In place of calculations or measurements, all entries below give a machine-learned model's estimate of what the named method would yield. Some random noise has been added.

As for the Ga_Be substitutional defect as a nearest neighbour of Pt at a site normally held by Be in wurtzite BeO (remark: all defects neutral), the defect-defect binding energy with estimated HSE06 comes out at 1.7 eV.
Next is BaSi on Ge(111) with Zn at an interstitial site at the interface (remark: an idealized interface), where estimated r2SCAN puts the interface segregation energy (lowest-energy interface site minus semiconductor bulk site) at -2.1 eV.
We report the estimated r2SCAN bulk-to-interface segregation energy for N substituting for Si located at the Si(001)/HfH2 boundary (remark: an idealized interface) as -2.78 eV.
The estimated r2SCAN functional places the relaxed film-substrate work of separation for the Sb(0001)/TiSi2(111) (C54 structure) interface after the addition of a sheet density of 4.5e14 H atoms per cm² (remark: not checked against measurements) at 0.24 J/m2.
The estimated HSE06 result for the neutral binding energy (referenced to the two isolated neutral defects, positive if pairing is favoured) of the first-neighbour pair formed by one Re atom in place of a host Si atom and the Sn-on-Si substitution in SiGe is 0.36 eV.
